# Neural-network predictions for materials that may not exist

Pm$\bar{3}$m RbHgF$_{3}$(100) with a Pnma HfSi(210) overlayer by ML-r2SCAN+rVV10 with HSE06 band edges (remark: this method failed a lab check) → electron Schottky barrier -0.16 eV
a-P$_{2}$O$_{5}$-PbO (38.7 mol% PbO, balance P$_{2}$O$_{5}$) by ML-r²SCAN (remark: a learned potential made the glass) → static dielectric constant ε$_{0}$ 8.9